Estimated by a model fitted to DFT

When the strontium–lithium complex (Sr_Hf–Li_i) in ferroelectric orthorhombic hafnium oxide is calculated with surrogate HSE06, the binding energy (positive if they attract) (Sr_Hf(-2) + Li_i(-1) → Sr_Hf–Li_i(-3)) is 0.25 eV. When the beryllium–phosphorus complex (Be_C–P_Si) in β-silicon carbide is calculated with ML-HSE06, the binding energy (positive if they attract) (between neutral defects) is 2.98 eV.